Machine-learning estimates, not calculations

crystal  theory  remark  work of separation [J/m²]
Mg(0001) on MgWO4(010) (wolframite structure)  ML-predicted r2SCAN+rVV10  this method failed a lab check: a work of adhesion's change between two substrates  0.61
P43212 ZnP2 (001)/Fd-3m Ge (100) junction  ML-predicted r2SCAN+rVV10  -  0.9
Fm-3m Tl2PtCl6(111) on I41/amd ScVO4(100)  ML-predicted r2SCAN+rVV10  -  0.43
P-3m1 Sm2O2Se (01-11)/P4/nmm SrTiN2 (001) junction  ML-predicted r2SCAN+rVV10  -  0.81
C2/c LiTa3O8 (010)/Pnma Sr2Ge (100) junction  ML-predicted r2SCAN+rVV10  -  1.46
Pnma Fe3C (110)/P-6m2 NbN (10-10) junction  ML-predicted r2SCAN+rVV10  -  2.86
Sn (100)/PdCoO2 (01−11)  ML-predicted r2SCAN+rVV10  this method has passed no lab check, and failed one on pairs that react  1.99
Na (110)/anatase-type TiO2 (001)  ML-predicted r2SCAN+rVV10  this method failed a lab check: a work of adhesion's change between two substrates  1.35
Ni (001)/Ti-terminated TiB2 (0001)  ML-predicted r2SCAN+rVV10  this method has passed no lab check, and failed one on pairs that react  5.93
I4/mcm TiSb2 (101)/Pnma ThSe2 (100) junction  ML-predicted r2SCAN+rVV10  this method failed a lab check: work of separation  0.9
Rh(111) on CaWO4(001) (scheelite structure)  ML-predicted r2SCAN+rVV10  this method failed a lab check: a work of adhesion's change between two substrates  0.81
Pb (001)/Bi2O3 (010)  ML-predicted r2SCAN+rVV10  this method failed a lab check: a work of adhesion's change between two substrates  0.41
Fm-3m LaTe(100) on P63/mmc V2AlC(0001)  ML-predicted r2SCAN+rVV10  -  2.14
I4/mmm Ba2PbO4 (112)/Cmce LaOS (110) junction  ML-predicted r2SCAN+rVV10  -  1.77
P-6m2 TaN (10-11)/Pm-3m CoAl (110) junction  ML-predicted r2SCAN+rVV10  -  4.75
Fm-3m HfN (100)/P4/mmm MnPt (001) junction  ML-predicted r2SCAN+rVV10  -  2.75
I41/amd Sn (110)/Fm-3m LaSe (100) junction  ML-predicted r2SCAN+rVV10  -  1.25
Pd (001)/Ru-terminated RuSi (111)  ML-predicted r2SCAN+rVV10  this method has passed no lab check, and failed one on pairs that react  3.62
Pm-3m PdCu3 (100)/Im-3m Nb (100) junction  ML-predicted r2SCAN+rVV10  -  3.77
Pm-3m SrTl (100)/C2/m Al2O3 (100) junction  ML-predicted r2SCAN+rVV10  this method failed a lab check: work of separation  0.6
Fd-3m ZnAl2S4 (111)/P-62m CaAgP (10-10) junction  ML-predicted r2SCAN+rVV10  -  1.57
P-421c Pd4S(100) on Cmc21 Bi2SiO5(100)  ML-predicted r2SCAN+rVV10  this method failed a lab check: work of separation  1.68
P212121 BaGeO3 (001)/P63/mmc SrAgP (10-12) junction  ML-predicted r2SCAN+rVV10  -  1.14
P63/mmc Ti3Al (10-10)/R-3m MgB9N (0001) junction  ML-predicted r2SCAN+rVV10  this method failed a lab check: work of separation  4.48
P63/mmc Zr(10-10) on Pm-3m LaSn3(100)  ML-predicted r2SCAN+rVV10  -  2.86
R-3m RbLuS2 (0001)/P63/mmc GaSe (0001) junction  ML-predicted r2SCAN+rVV10  -  0.22
P-4m2 AlGaAs2 (100) [zincblende (110)]/Pm-3m BaZrO3 (100) junction  ML-predicted r2SCAN+rVV10  -  1.11
P63/mmc Hf (0001)/R-3 NaBiO3 (0001) junction  ML-predicted r2SCAN+rVV10  this method failed a lab check: work of separation  8.6
P4/nmm BiOBr (001)/P4mm BaTiO3 (100) junction  ML-predicted r2SCAN+rVV10  -  0.58
P63/mmc Ti (10-11)/P6/mmm ThIr5 (10-10) junction  ML-predicted r2SCAN+rVV10  -  6.3
R-3m Ti8C5 (01-12)/Fm-3m Ag (100) junction  ML-predicted r2SCAN+rVV10  -  2.07
P63/mmc AuSn (0001)/Im-3m Ra (110) junction  ML-predicted r2SCAN+rVV10  -  2.1